Estimates, from a fitted model

ML-estimated band gap [electron volts]
Lu0.21Yb0.79VO4: 3.71
Br0.1Cl1.9Sr: 7.36
orthorhombic HfGe0.25Sn0.75Te4 (Cmc21): 0.48
V2W4O13: 0.74
Li2TiB2O6: 3.97
Cs2SnI4.88Cl1.12: 1.53
Rb2ZnO0.4Se1.6: 3.09
triclinic BiMgO(SbO4) (P-1): 3.24
BaCaSnSe4: 2.10
MnInS2F: 2.31
CdAl1.6Ga0.4S4: 3.76
SnMn2Se4: 1.25
Mn0.96Cs0.04Te: 1.49
Ta0.95Ru0.05O2: 0.54
GeSe2S0.1O5.9: 5.16
HoGe4H5SN2O7: 4.13
BaGa2GeO6: 4.59
BaHoAgTe3: 1.44
Ba4Bi3S8F: 1.30
Sr0.89Ba0.11MnO3: 2.43
Li2LaB3O7 (I41cd): 6.51
orthorhombic Cs2Ge2Se5 (Pna21): 2.13
AgBi3O5: 2.39
Bi1.99Eu0.01O2S: 1.61